Surrogate-model predictions

wurtzite AlN, extra Li atom between lattice sites and Na on the Al sublattice on neighbouring sites; ML-estimated HSE06; pair binding energy for a Fermi level at mid-gap: 1.68 eV